Neural-network predictions for known or invented materials:

ML-r2SCAN gives a (110)-oriented Mg<sub>2</sub>TiRh<sub>5</sub>Si<sub>2</sub> surface (P4/mbm) a work function φ of 4.05 eV.
ML-PBEsol gives a (102)-oriented Co<sub>3</sub>GaGe<sub>3</sub> surface (P-1) a work function φ of 4.69 eV.
ML-r2SCAN gives a (1-10)-oriented Zr<sub>2</sub>U<sub>2</sub>Hf<sub>5</sub>P<sub>10</sub> surface (P-1) a work function φ of 4.00 eV.
ML-r2SCAN predicts that the (11-1) surface of Hf3In7 (C2/m) has a work function φ of 4.17 eV.
ML-r2SCAN predicts that a (011)-oriented YNiZn<sub>4</sub> surface (Pmma) has a work function φ of 3.77 eV.
ML-r2SCAN gives a (0001)-oriented LaAl<sub>3</sub>Ga<sub>2</sub> surface (P6/mmm) a work function φ of 3.94 eV.
ML-r²SCAN+rVV10 gives a (130)-oriented Sc<sub>4</sub>Ge<sub>7</sub>Cl surface (Cmcm) a work function φ of 4.15 eV.
ML-r2SCAN predicts that a (121)-oriented ZrTaOs surface (Imma) has a work function φ of 3.98 eV.
ML-r2SCAN predicts that a (103)-oriented ScWAs surface (Imma) has a work function φ of 3.84 eV.
ML-r2SCAN predicts that a (10-10)-oriented Ta<sub>7</sub>Mn<sub>12</sub>NbSi<sub>4</sub> surface (P6<sub>3</sub>mc) has a work function φ of 4.29 eV.
ML-r2SCAN predicts that the (111) surface of LaMg (Pm-3m) has a work function φ of 2.87 eV.
ML-r2SCAN gives a (0001)-oriented RbNa<sub>3</sub>Ag<sub>8</sub> surface (R3m) a work function φ of 2.55 eV.
ML-PBEsol gives a (512)-oriented ScAu<sub>2</sub>Sn surface (Cmcm) a work function φ of 4.33 eV.
ML-r2SCAN predicts that the (001) surface of Lu2RuAl4Ge2 (I4/mmm) has a work function φ of 2.90 eV.
ML-r2SCAN gives the (114) surface of RhCa2 (Immm) a work function φ of 2.77 eV.
ML-r²SCAN+rVV10 gives the (111) surface of Y4GeTe2Se (P2/m) a work function φ of 3.13 eV.
ML-r2SCAN predicts that a (001)-oriented Cr<sub>5</sub>Rh<sub>6</sub>Pd surface (Immm) has a work function φ of 4.53 eV.
ML-r²SCAN+rVV10 predicts that the (100) surface of Ta2FeCo (Amm2) has a work function φ of 4.29 eV.
ML-PBEsol predicts that a (100)-oriented Ni<sub>3</sub>Rh<sub>7</sub> surface (Amm2) has a work function φ of 4.98 eV.
ML-r²SCAN+rVV10 predicts that a (10-1)-oriented TiTh<sub>3</sub>Te<sub>2</sub> surface (C2/m) has a work function φ of 3.28 eV.
ML-r2SCAN predicts that a (101)-oriented RhIr<sub>2</sub>Sn<sub>3</sub> surface (Pnma) has a work function φ of 4.52 eV.
ML-r2SCAN predicts that a (0001)-oriented Sc<sub>5</sub>S<sub>3</sub> surface (P6<sub>3</sub>/mcm) has a work function φ of 3.29 eV.
ML-r2SCAN gives a (01-12)-oriented Hf<sub>2</sub>Sc<sub>2</sub>Pb<sub>2</sub>C<sub>3</sub> surface (P-3m1) a work function φ of 3.72 eV.
ML-r²SCAN+rVV10 predicts that a (103)-oriented SrAu<sub>6</sub>Bi<sub>2</sub> surface (Immm) has a work function φ of 4.11 eV.
ML-r2SCAN gives a (013)-oriented Hf<sub>2</sub>SeS<sub>2</sub> surface (Immm) a work function φ of 3.94 eV.
ML-LDA predicts that a (321)-oriented Ge<sub>9</sub>Pd<sub>6</sub>PtRh<sub>3</sub> surface (Im-3m) has a work function φ of 4.90 eV.
ML-r2SCAN gives a (110)-oriented Hf<sub>2</sub>Re<sub>4</sub>Si<sub>5</sub> surface (Ibam) a work function φ of 4.70 eV.
ML-r2SCAN predicts that the (0001) surface of ZrSc9TaN9 (P-3m1) has a work function φ of 4.48 eV.
ML-r2SCAN gives a (001)-oriented TiBi<sub>9</sub>P<sub>3</sub>Ir<sub>3</sub>Ru<sub>2</sub> surface (C2) a work function φ of 4.27 eV.
ML-r2SCAN predicts that a (011)-oriented Sr<sub>2</sub>PdZn<sub>2</sub> surface (Amm2) has a work function φ of 2.52 eV.
ML-r2SCAN gives a (20-21)-oriented Ta surface (P6<sub>3</sub>/mmc) a work function φ of 4.02 eV.
ML-r²SCAN+rVV10 predicts that a (111)-oriented La<sub>4</sub>Pr<sub>6</sub>Ga<sub>3</sub>Pt<sub>2</sub> surface (P2/c) has a work function φ of 3.00 eV.